Values estimated by a neural network for possibly hypothetical materials (not first-principles results):

Compound  Symmetry  Case  Theory  Remark  Result
SnSr2O4(021) surface  No. 26  -  ML-r2SCAN  -  surface energy 1.05 J/m²
Zn2NiSr  No. 63  -  ML-r2SCAN  without LO-TO splitting  highest zone-center phonon frequency 218 cm⁻¹
Cr3In2CuS8  No. 160  -  ML-r2SCAN  -  mean electron effective mass 0.54 electron masses
Ca3SbN(111) surface  No. 221  from the bulk band edges  ML-r2SCAN  -  ionization potential 3.65 eV
NbIr3(110)/AlGa3N4(010) [wurtzite (11-20)] Schottky contact  -  -  ML-r2SCAN+rVV10 with HSE06 band edges  this method failed a lab check  electron barrier 1.62 eV
TlNp2LiRb2Cl12  No. 12  -  ML-HSE06  -  estimated band gap 2.92 eV
SiGe channel with a Sm2O3 dielectric  -  -  ML-r2SCAN with hybrid band edges  a learned potential made the glass; this method failed a lab check; 4f levels left out  electron barrier 1.77 eV
Tl3VS4  I-43m  -  ML-DD-RSH-CAM with spin-orbit coupling  -  estimated band gap 2.71 eV
monolayer BiOBr on NbSe2  -  -  ML-r2SCAN+rVV10  -  unrelaxed work of separation 0.23 J/m²
non-crystalline Si22Sb12Te21S45  -  -  ML-r2SCAN+D3  a learned potential made the glass  formation energy -0.39 eV/atom
PbErCuS3  Cmcm  -  ML-r2SCAN  -  electronic permittivity 8.4
crystalline Mo3NbN4 on amorphous Al2O3 with 7 O/nm² between them  -  -  ML-r2SCAN  a learned potential made the glass; this method failed a lab check  effective work function 5.79 eV